# Machine-learning estimates (not calculations)

tetragonal Fe3GaSi [P4/nmm] / ML-r2SCAN / predicted band-gap energy 0.00 eV
tetragonal Pd2Ga [I4/mmm] / ML-r2SCAN / predicted band-gap energy 0.00 eV
orthorhombic Ga2SiO5 [Pnnm] / ML-r2SCAN / predicted band-gap energy 4.15 eV
monoclinic Te6Pd4RhSe [C2/m] / ML-r2SCAN+rVV10 / predicted band-gap energy 0.00 eV